Learned estimates of DFT results for real and hypothetical materials (not calculations).

When a TiPt8/β-Ga2O3(001) stack is calculated with ML-r²SCAN, the energy per unit interface area is 1.27 J m⁻².